# Values estimated by a neural network for possibly hypothetical materials (not first-principles results)

PtCa$_{4}$PTe$_{2}$ [P2/m, No. 10]; ML-r2SCAN+rVV10; ε″ (interband, 2 eV): 3.37
Cu$_{8}$Ga$_{6}$In$_{2}$Zn$_{45}$Sc$_{6}$ [R$\bar{3}$m, No. 166]; ML-DFT (r2SCAN); ε″ (interband, 2 eV): 31.1
Sr$_{2}$Au$_{4}$GeIn$_{3}$ [P$\bar{4}$m2, No. 115]; ML-DFT (r2SCAN); ε″ (interband, 2 eV): 14.5
Pt$_{5}$GeSi [P4/mmm, No. 123]; ML-DFT (r2SCAN); ε″ (interband, 2 eV): 37.7